Estimates, from a fitted model

compound | ML-estimated band-gap energy [electronvolts]
BrInO4Sr3 | 3.7
CoBiS2Br | 1.3
Ba2P2ZnO8 | 6.2
EuTmCuS3 | 1.9
Ce2TeO1.8S0.2 | 2.0
InV3.95Sb0.05Se8 (F-43m, #216) | 0.19
Sr5Mn3Al4O17 | 2.3
As2Se2.4S0.6 | 1.9
InAs0.43Sb0.57 | 0.11
Sr5PN5 (Pbcm, #57) | 1.4
La2MnGe2S6O | 2.5
Na2In1.92Tl0.08GeSe6 | 2.4
Sr3In5Cu3S11 | 2.0
BaEuSiO4 | 2.8
Li2MgSn3Se8 | 1.4
Pb3(SF)2 | 2.1
Eu2V3Bi3Rh2O18 | 2.0
ordered ZnSn0.5Si0.5As2 | 1.3
Na2Al2SiS6 | 4.0
Bi1.29As0.71Se2.73S0.27 | 0.8
Mg0.3Mn0.7N2Si | 3.7
Cu2Si0.44Sn0.56S3 | 1.4
CeMnO5 (Pnma, #62) | 1.7
Cu0.3Be0.7O | 2.8
CaSe4O13 | 4.3
Tl3W(ClO2)3 | 2.9
ordered AlSi0.5Sn0.5Te3 | 1.2
KLa2Nb3O10 (P4/mmm, #123) | 3.2
MgSiAg2S4 (I-42m, #121) | 3.2
Pr6Zr2Zn3Se4S12 | 1.7
Sr3LuInS6 | 2.9
K6Ta0.74Nb3.26S25 | 2.0